Estimated by a model fitted to DFT

Within ML-estimated HSE06, a single Ga interstitial paired with a single Be atom replacing Ga at nearest-neighbour distance in wurtzite GaN (remark: shallow levels aren't counted) is found to have a E(+2/0) − E_VBM of 2.94 eV.

Si on the O sublattice adjacent to the Si-on-Hf substitution in polar orthorhombic HfO2 in Pca21 was studied in ML-predicted HSE06 (remark: shallow levels aren't counted), where its transition level above valence band (+4/+2) equals 2.91 eV.

Re on La's site next to interstitial Ni in hexagonal La2O3 was studied in ML-HSE06 (remark: shallow levels aren't counted), where its transition level for 0/-1 relative to the VBM equals 4.36 eV.

Within ML-estimated HSE06, a complex of substitutional S on the O site and the Sr_Si substitutional defect at nearest-neighbour separation in α-quartz SiO2 (remark: shallow levels aren't counted) is found to have a +2/+1 level, VBM-referenced of 1.69 eV.

A single Ag atom replacing Si with the Ti-on-Si substitution as its nearest neighbour in silicon was studied in estimated HSE06 (remark: shallow levels aren't counted), where its thermodynamic charge transition level (0/-1) from the valence band equals 0.69 eV.

Within estimated HSE06, tantalum at a boron site beside a silicon atom occupying a boron site in zinc-blende BAs (remark: shallow levels aren't counted) is found to have a +2/+1 level relative to the VBM of 0.83 eV.

Within surrogate HSE06, Sr on C's site next to interstitial H in 4H-SiC (remark: shallow levels aren't counted) is found to have a +3/+2 level relative to the VBM of 0.58 eV.

Magnesium on the aluminum site paired with yttrium replacing a lanthanum atom in rhombohedral LaAlO3 in R-3c was studied in estimated HSE06 (remark: shallow levels aren't counted), where its transition level above valence band (+1/0) equals 0.28 eV.

Within ML-estimated HSE06, substitutional Zn on the Zr sublattice beside substitutional C on the O sublattice in Hf0.5Zr0.5O2 in hafnia's polar orthorhombic form, with Hf and Zr in alternate (001) planes (remark: shallow levels aren't counted) is found to have a transition level above valence band (+4/+2) of 2.66 eV.

Within surrogate HSE06, a Se_O substitution paired with a Li_i interstitial in quartz-type GeO2 (remark: shallow levels aren't counted) is found to have a location of ε(+3/+2) above the valence band edge of 0.4 eV.

A nearest-neighbor pair of an Al_i interstitial and Hf in place of one Al atom in wurtzite AlN in P63mc was studied in ML-predicted HSE06 (remark: shallow levels aren't counted), where its transition level for +3/+2 relative to the VBM equals 2.78 eV.

A Ca_Si substitution paired with a vacant oxygen site in sinoite (Si2N2O) was studied in ML-estimated HSE06 (remark: shallow levels aren't counted), where its transition level above valence band (-1/-2) equals 3.64 eV.

Within surrogate HSE06, the V_Si defect and Hf on the Si sublattice on neighbouring sites in β-Si3N4 (remark: shallow levels aren't counted) is found to have a -2/-3 ionization level above the VBM of 3.12 eV.

Within estimated HSE06, the first-neighbour pair formed by Lu substituting for C and the Cu interstitial in diamond (remark: shallow levels aren't counted) is found to have a location of ε(-1/-2) above the valence band edge of 5.26 eV.

The nearest-neighbour configuration of W on the Be sublattice and Zn at a site normally held by Be in bromellite (BeO) was studied in surrogate HSE06 (remark: shallow levels aren't counted), where its transition level above valence band (-1/-2) equals 7.98 eV.

Within ML-estimated HSE06, the first-neighbour pair formed by Ni substituting for Al and the C-on-O substitution in alpha-Al2O3 in R-3c (remark: shallow levels aren't counted) is found to have a ε(-2/-3) referenced to the valence band edge of 5.5 eV.